Hf4Co6MoPd4 (C2) by ML-r2SCAN meta-GGA → E_f -0.33 eV atom⁻¹
Cu (001)/TiO2-ended BaTiO3 (001) by ML-r2SCAN+rVV10 (remark: this method failed a lab check) → work of separation 1.39 J m-2
La2W2O9 (P-1), Mg_{La} by ML-r2SCAN with HSE06 band edges (remark: further charges may be stable) → acceptor ionization energy (-/0) 1.15 eV
1T-TaS2–1L-WSi2N4 interface by ML-r2SCAN+rVV10 with HSE06 band edges (remark: this method failed a lab check) → Schottky barrier to the conduction band 2.18 eV
SrTiO3/Y0.5Bi0.5ScO3 on BaTiO3(001) by an ML model of a dielectric-dependent hybrid with spin–orbit coupling (remark: this method failed a lab check) → Ec(Y0.5Bi0.5ScO3) - Ec(SrTiO3) 1.42 eV
amorphous Hf49Nb29Ba22 oxide by ML-r2SCAN meta-GGA (remark: a learned potential made the glass) → static relative permittivity 17.2
KNbO3–KSb0.25Ta0.75O3 heterointerface on a (001) PbSnO3 substrate by an ML model of a dielectric-dependent hybrid with spin–orbit coupling (remark: this method failed a lab check) → Ec(KTa0.75Sb0.25O3) - Ec(KNbO3) 0.74 eV
CuPd(110) on CaZrO3(001) (orthorhombic perovskite structure) by ML-r2SCAN+rVV10 with HSE06 band edges → Schottky barrier to the conduction band 2.34 eV